# Values estimated by a neural network for materials that may not exist

| crystal | space group | system | theory | remark | result |
|---|---|---|---|---|---|
| ScSbS3 | R3m | interstitial Ag | an ML model of the study of a defect (r2SCAN+rVV10, against HSE06's band edges) | further charges may be stable | mid-gap defect formation energy in the most favourable chemical-potential limit 0.87 eV |
| Cu2ZnSnSe4 | I-4 | Zn_Sn, growth conditions giving the lowest defect formation energy | ML-r2SCAN with HSE06 band edges | further charges may be stable | defect formation enthalpy with the Fermi energy at midgap 1.10 eV |
| MnS | F-43m | Mn_i, growth conditions giving the lowest defect formation energy | ML-r2SCAN with HSE06 band edges | further charges may be stable | defect formation enthalpy with the Fermi energy at midgap 1.46 eV |
| BaZn2Si2O7 | Pmn21 | Zn vacancy, in the growth that favours it most | ML-r2SCAN with HSE06 band edges | further charges may be stable | defect formation enthalpy with the Fermi energy at midgap 2.35 eV |
| AgBiTeSe | P3m1 | Ag_Te, growth conditions giving the lowest defect formation energy | ML-r2SCAN+rVV10 with HSE06 band edges | further charges may be stable | defect formation enthalpy with the Fermi energy at midgap 1.12 eV |
| HfS2 | P-3m1 | Dy on Hf's site, in the growth that favours it most | ML-r2SCAN+rVV10 with HSE06 band edges | further charges may be stable | defect formation enthalpy with the Fermi energy at midgap 0.82 eV |
| ordered Sb2Se2.25S0.75 | P-1 | Co_i | an ML model of the study of a defect (r2SCAN+rVV10, against HSE06's band edges) | further charges may be stable | mid-gap defect formation energy in the most favourable chemical-potential limit 1.26 eV |
| ordered Ga0.5Al0.5F3 | R-3 | Mn_Al, growth conditions giving the lowest defect formation energy | ML-r2SCAN with HSE06 band edges | further charges may be stable | defect formation enthalpy with the Fermi energy at midgap -0.08 eV |
| ordered BeTe0.5Se0.5 | I-42d | V_Se, growth conditions giving the lowest defect formation energy | ML-r2SCAN with HSE06 band edges | further charges may be stable | defect formation enthalpy with the Fermi energy at midgap 3.19 eV |
| Ba2ZnMoO6 | Fm-3m | Li_Zn, growth conditions giving the lowest defect formation energy | ML-r2SCAN with HSE06 band edges | further charges may be stable | defect formation enthalpy with the Fermi energy at midgap 0.06 eV |
| La2Si2O7 | C2/m | P_Si, growth conditions giving the lowest defect formation energy | ML-r2SCAN with HSE06 band edges | further charges may be stable | defect formation enthalpy with the Fermi energy at midgap -0.03 eV |
| BaSrCr2O6 | P-4 | O_i, growth conditions giving the lowest defect formation energy | ML-r2SCAN with HSE06 band edges | further charges may be stable | defect formation enthalpy with the Fermi energy at midgap 1.93 eV |
| NaSc2TaN4 | Pmn21 | interstitial H, in the growth that favours it most | ML-r2SCAN with HSE06 band edges | further charges may be stable | defect formation enthalpy with the Fermi energy at midgap 0.84 eV |
| MgWO4 | P2/c | Cl_O, growth conditions giving the lowest defect formation energy | ML-r2SCAN with HSE06 band edges | further charges may be stable | defect formation enthalpy with the Fermi energy at midgap 0.91 eV |
| TiS2 | R-3m | Be_i | an ML model of the study of a defect (r2SCAN+rVV10, against HSE06's band edges) | further charges may be stable | mid-gap defect formation energy in the most favourable chemical-potential limit 0.59 eV |
| Zr2OS3 | C2/m | V_S, growth conditions giving the lowest defect formation energy | ML-r2SCAN+rVV10 with HSE06 band edges | further charges may be stable | defect formation enthalpy with the Fermi energy at midgap 0.77 eV |